HgZn(WO4)(OH) (space group Pnma) / ML-r2SCAN / m_h* (∥ c): 5.8 m0
SrInSbO (space group Pmc21) / ML-r2SCAN / m_h* (∥ c): 1.03 m0
Ba4Bi2O9 (space group P63/mmc) / ML-r2SCAN / m_h* (∥ c): 4.7 m0
Cs2ZrV2O8 (space group P-3) / ML-r2SCAN / m_h* (∥ c): 10.1 m0
NH4PbBr3 (space group R3) / ML-r2SCAN / m_h* (∥ c): 0.31 m0
Ac2CuAlS5 (space group Cmc21) / ML-r2SCAN / m_h* (∥ c): 2.19 m0
Sr2AgYS4 (space group Fmm2) / ML-r2SCAN / m_h* (∥ c): 0.91 m0
Ba3RaSbAsO (space group C2/c) / ML-r²SCAN+rVV10 / m_h* (∥ c): 0.60 m0
YbBi2O4F (space group P4/mmm) / ML-r2SCAN / m_h* (∥ c): 5.5 m0
CaScAsO (space group Pmc21) / ML-r2SCAN / m_h* (∥ c): 0.67 m0
Rb3Zn3AsH2I4 (space group P1) / ML-r²SCAN+rVV10 / m_h* (∥ c): 3.6 m0
ordered RbGa0.5Al0.5Te2 (space group I-4) / ML-r²SCAN+rVV10 / m_h* (∥ c): 0.51 m0
CdTlAs (space group Pnma) / ML-r2SCAN / m_h* (∥ c): 0.43 m0
C14H4N2O8Ca2 (space group P42/mnm) / ML-r²SCAN+rVV10 / m_h* (∥ c): 7.1 m0
Pb3Si2O7 (space group I4/mmm) / ML-r2SCAN / m_h* (∥ c): 3.7 m0
Pb2GeS4 (space group P21/c) / ML-r²SCAN+rVV10 / m_h* (∥ c): 1.47 m0